# Neural-network predictions for real and hypothetical materials (not calculations)

Calculations on NiNbGe (space group Pnma, orthorhombic) with ML-r²SCAN yield a Poisson ratio of 0.313. Calculations on Cu₂(MoO₄)₃ (space group R3̄, rhombohedral) with ML-r²SCAN yield a Poisson ratio of 0.194. With ML-r²SCAN, we obtain for Sr₂In₇Zn (space group P4̄m2, tetragonal) a Poisson ratio of 0.341. Calculations on Ba₄Ir₅In (space group Pmmm, orthorhombic) with ML-r²SCAN yield a Poisson ratio of 0.333.